At the ML-r2SCAN meta-GGA level, Pt<sub>3</sub>Ca in contact with a-HfO<sub>2</sub> (remark: a learned potential made the glass; this method failed a lab check) shows an effective work function of 4.04 eV.